Surrogate-model predictions

formula, symmetry, system, theory, remark, result
β-Ga2O3, -, Si on Ga's site next to interstitial Mn, ML-predicted HSE06, shallow levels aren't counted, +4/+3 thermodynamic level (from VBM) 1.14 eV
HfO2, Pca21, complex of one As atom in place of a host Hf atom and F on the O sublattice at nearest-neighbour separation, estimated HSE06, -, binding energy (Fermi level at the host's own trapped hole's level) 0.16 eV
corundum (Al2O3), -, N interstitial beside a H atom at an interstitial site, ML-predicted HSE06, -, binding energy (positive if they attract) (H_i(+1) + N_i(-1) → H_i–N_i(0)) 2.08 eV
ZB InP, -, B on In's site next to C on In's site, ML-HSE06, -, binding energy of the complex formed via B_In(0) + C_In(+1) → B_In–C_In(+1) 0.1 eV
B4 ZnO, -, Ge_Zn substitution paired with a K interstitial, ML-HSE06, -, binding energy for Ge_Zn(+2) + K_i(+1) → Ge_Zn–K_i(+3) -0.9 eV
α-GaN, -, Mn at a site normally held by Ga directly beside As on the Ga sublattice, estimated HSE06, -, charge-conserving binding energy for As_Ga(+2) + Mn_Ga(-1) → As_Ga–Mn_Ga(+1) 1.14 eV
ZnSe, -, "interstitial Mn atom with charge +3, zinc-blende", ML-HSE06, -, long-range migration barrier 0.82 eV
4H-SiC, -, Be_Si-Mo_Si pair, surrogate HSE06, -, binding energy (positive if they attract) (between neutral defects) 2.85 eV
rhombohedral LaAlO3, R-3c, Sc on La's site next to interstitial H, ML-estimated HSE06, shallow levels aren't counted, E(+2/+1) − E_VBM 0.03 eV
C, Fd-3m, "vanadium migration by the interstitial mechanism, diamond-cubic, charge -1", ML-r2SCAN meta-GGA, -, migration barrier 3.27 eV
cubic Y2O3, -, single H interstitial as a nearest neighbour of Se substituting for O, ML-HSE06, shallow levels aren't counted, transition level for +3/+1 relative to the VBM 1.07 eV
AlN, -, "Cr atom at an interstitial site [+1], wurtzite", surrogate r2SCAN, -, long-range migration barrier 2.09 eV